Task: estimate the ML-r²SCAN and HSE06 result for In₂CuB₄O₁₀ (P2₁/c).
Answer: static relative permittivity 9.5

Q: What does ML-r2SCAN give for amorphous Sc₀.₆Si₀.₃₃Y₀.₀₇O₁.₁₉N₀.₃₂ (remark: a learned potential made the glass)?
A: The formation energy is -2.98 eV/atom.

Q: What does ML-r²SCAN+rVV10 give for amorphous Te₅₆Ge₂₂Se₂₂ (remark: a learned potential made the glass)?
A: The mass density is 5.09 g/cm³.

Q: What does ML-r²SCAN+rVV10 give for N2CuYBr6 (I4/mmm)?
A: The heat of formation is -0.90 eV/atom.